Estimated by a model fitted to DFT

Q: What does surrogate HSE06 give for B replacing a Ga atom next to a Ca atom occupying a Ga site in β-Ga2O3?
A: The energy released by the reaction B_Ga(0) + Ca_Ga(0) → B_Ga–Ca_Ga(0) is 0.91 eV.

Q: What does ML-predicted r2SCAN give for In on the C site paired with a C vacancy in the +3 charge state in SiC (4H)?
A: The kinetic barrier to long-range diffusion is 5.57 eV.

Q: What does surrogate HSE06 give for N substituting for Ge with Zn substituting for Ge as its nearest neighbour in SiGe, ordered as zinc blende (the real alloy is random)?
A: The pair binding energy (N_Ge(0) + Zn_Ge(-2) → N_Ge–Zn_Ge(-2)) is 0.31 eV.

Q: What does estimated r2SCAN give for Fe_i in charge state +2 in hafnon, HfSiO4?
A: The migration barrier is 0.67 eV.

Q: What does surrogate HSE06 give for Ag on the Zr sublattice adjacent to the Co interstitial in monoclinic ZrO2 (remark: shallow levels aren't counted)?
A: The position of the +3/+2 level above the VBM is 0.22 eV.

Task: estimate the estimated HSE06 result for a nearest-neighbor pair of copper replacing a cadmium atom and an arsenic atom occupying a tellurium site in zinc-blende CdTe (remark: shallow levels aren't counted).
Answer: ε(+1/0) − E_V 0.07 eV

Task: estimate the ML-estimated r2SCAN result for Mn(i) [+2] in HfO2 (polar orthorhombic).
Answer: migration energy 2.78 eV

Task: estimate the surrogate HSE06 result for the Co_i-H_i pair in wurtzite ZnO.
Answer: binding energy at E_F = the conduction band's bottom -0.33 eV

Task: estimate the surrogate HSE06 result for the Ca_Al-F_i complex in alpha-Al2O3 in R-3c.
Answer: pair binding energy at total charge 0 1.33 eV

Q: What does estimated HSE06 give for the Mg_Y-Cl_i pair in bixbyite Y2O3 (remark: shallow levels aren't counted)?
A: The +1/0 charge-state transition energy above the VBM is 1.04 eV.

Q: What does ML-HSE06 give for one Ge atom in place of a host B atom in the first coordination shell of Mg substituting for B in h-BN (remark: shallow levels aren't counted)?
A: The transition level above valence band (+1/0) is 1.21 eV.

Task: estimate the ML-r2SCAN result for interstitial Re, q = 0 in Ge (diamond-cubic).
Answer: migration barrier 0.88 eV

Q: What does ML-estimated hybrid DFT (HSE06) give for Mg on O's site next to interstitial vanadium (V, which isn't a vacancy) in MgO in Fm-3m?
A: The pair binding energy (Mg$_{O}^{0}$ + vanadium$_{i}^{2+}$ → (Mg$_{O}$-vanadium$_{i}$)$^{2+}$, positive if bound) is 1.8 eV.

Task: estimate the surrogate HSE06 result for a single H interstitial with the Cr_i defect as its nearest neighbour in bixbyite In2O3.
Answer: association energy for Cr_i(+1) + H_i(+1) → Cr_i–H_i(+2) -0.17 eV

Task: estimate the ML-predicted HSE06 result for interstitial Cl as a nearest neighbour of one Ta atom in place of a host B atom in cubic BAs in F-43m.
Answer: binding energy (positive if they attract) (Ta_B(+1) + Cl_i(+1) → Ta_B–Cl_i(+2)) 0.44 eV

Task: estimate the estimated HSE06 result for I on O's site next to interstitial Ti in rutile TiO2.
Answer: energy released by the reaction I_O(+1) + Ti_i(+1) → I_O–Ti_i(+2) 0.01 eV

Q: What does ML-predicted HSE06 give for the 1NN complex of interstitial Cu with Sr on the Ga sublattice in wurtzite GaN in P63mc?
A: The binding energy associated with Sr_Ga(-1) + Cu_i(+1) → Sr_Ga–Cu_i(0) is 0.85 eV.

Q: What does estimated HSE06 give for Cu on Ga's site next to interstitial C in zinc-blende GaAs in F-43m?
A: The binding energy in the neutral charge state is 1.54 eV.

Q: What does estimated HSE06 give for substitutional As on the Si site with Ca at a site normally held by Si as its nearest neighbour in α-quartz SiO2?
A: The fixed-charge binding energy (q = +1) is 1.08 eV.

Task: estimate the estimated HSE06 result for a nearest-neighbor pair of I in place of one Si atom and B replacing a Si atom in silicon.
Answer: neutral binding energy 1.7 eV

Q: What does ML-r2SCAN give for migration of interstitial Ti in AlN in P63mc (wurtzite, charge +1)?
A: The energy barrier for diffusion (excluding formation) is 2.1 eV.

Task: estimate the surrogate HSE06 result for a nearest-neighbor pair of a Zr_La substitution and chlorine in place of one oxygen atom in hexagonal La2O3.
Answer: binding energy when E_F lies at the conduction band's bottom 0.75 eV

Q: What does ML-predicted HSE06 give for substitutional In on the Zr site as a nearest neighbour of an interstitial H atom in Hf0.5Zr0.5O2 in hafnia's polar orthorhombic form, with Hf and Zr in alternate (001) planes?
A: The binding energy of the -2 complex is 0.05 eV.

Task: estimate the estimated HSE06 result for the Fe_i defect adjacent to Sb on the Zn sublattice in zinc-blende ZnSe (remark: shallow levels aren't counted).
Answer: ε(0/-1) above the valence band maximum 2.11 eV